Learned estimates of DFT results for real and hypothetical materials (not simulated directly)

Task: estimate the ML-r2SCAN result for a tetragonal Cr3Fe4(110) slab (space group I4/mmm).
Answer: WF 4.70 eV

Q: What does ML-r2SCAN with HSE06's shift give for amorphous Ni87Nb13 oxide (remark: a learned potential made the glass; this method failed a lab check)?
A: The predicted Eg (Tauc) is 3.96 eV.

Q: What does ML-r2SCAN with HSE06's shift give for a-Zr0.68Si0.32O1.41N0.4 (remark: a learned potential made the glass; this method failed a lab check)?
A: The predicted Eg (Tauc) is 3.90 eV.

Task: estimate the ML-r2SCAN+rVV10 result for KNO4·H2O (space group Pbca).
Answer: predicted bandgap energy 4.08 eV

Q: What does ML-r2SCAN+U give for monoclinic Hf3MoSeO9 (space group C2/m)?
A: The me* is 1.84 m₀.

Task: estimate the ML-r2SCAN+rVV10 result for amorphous Hf76Ge14Nb10 oxide (remark: a learned potential made the glass).
Answer: tensile modulus 130 GPa

Task: estimate the ML-r2SCAN result for NaAs (space group R3c).
Answer: me* 0.37 m₀

Q: What does ML-r2SCAN+U give for MgCoCr4O8 (space group P3) (remark: without LO-TO splitting)?
A: The top zone-centre optical mode is 675 cm-1.

Task: estimate the ML-r2SCAN+rVV10 result for tetragonal NbCdInHgO6 (space group P-4m2).
Answer: predicted bandgap energy 1.45 eV

Task: estimate the ML-r2SCAN result for hexagonal Zr6CaPt2 (space group P-62m).
Answer: ΔEf -0.46 eV per atom

Q: What does ML-r2SCAN with HSE06's shift give for a-Zr0.69Hf0.23Al0.08O0.98N0.65 (remark: a learned potential made the glass; this method failed a lab check)?
A: The predicted Eg (Tauc) is 3.25 eV.

Q: What does ML-r2SCAN+rVV10 give for the dinickel silicide (101)/CuZn(110) interface (remark: this method failed a lab check)?
A: The work of interfacial separation per unit area is 3.24 J/m2.

Task: estimate the ML-r2SCAN result for Hf52Zr35Si13 metallic glass (at.%) (remark: a learned potential made the glass).
Answer: E_form -0.15 eV per atom

Task: estimate the ML-r2SCAN result for the (001) surface of DyPd2Ge2 (space group I4/mmm).
Answer: E_surf 1.37 J/m2

Q: What does ML-HSE06 + spin-orbit coupling give for the In0.0625Al0.9375As0.4375P0.5625/Al0.125Ga0.875As0.5625Sb0.4375 heterojunction (substrate: GaAs(110)) (remark: this method failed a lab check)?
A: The electron barrier from In0.0625Al0.9375As0.4375P0.5625 into Al0.125Ga0.875As0.5625Sb0.4375 is 0.16 eV.

Task: estimate the ML-r2SCAN+rVV10 result for P63/mmc MoS2(0001) on F-43m GaAs(100) (remark: this method failed a lab check).
Answer: interface separation energy 0.34 J/m2

Q: What does ML-r2SCAN+rVV10 with HSE06 band edges give for lanthanum nitride (100) on a potassium bromide (100) substrate, lattice match 2?
A: The hole barrier from LaN into KBr is 3.49 eV.

Task: estimate the ML-r2SCAN result for a triclinic Ca8Mn2Cd6Sb3N17(012) slab (space group P-1).
Answer: DFT-r2SCAN adsorption energy of atomic sulfur -1.46 eV

Task: estimate the ML-r2SCAN result for orthorhombic Co2ZrB (space group C222).
Answer: bulk modulus B 200 GPa

Task: estimate the ML-r2SCAN result for iridium monosilicide/InGaAs2(110).
Answer: interfacial energy 1.25 J/m2

Q: What does ML-RPBE give for the (10-10) surface of NaCa3TaO6 (space group R-3c)?
A: The CO adsorption energy (RPBE) is -0.55 eV.

Q: What does ML-r2SCAN+rVV10 give for Vac_{Sb}^× in cubic ordered In0.75Ga0.25Sb (space group P-43m) (Sb-rich limit)?
A: The ΔEf is 2.60 eV.

Task: estimate the ML-HSE06 result for a-Ga5Si12As8Te75 (at.%) (remark: a learned potential made the glass).
Answer: predicted energy gap excluding band tails 1.39 eV

Task: estimate the ML-r2SCAN result for an orthorhombic VMn2Co3B3(001) slab (space group Pmma).
Answer: E_surf 2.91 J/m2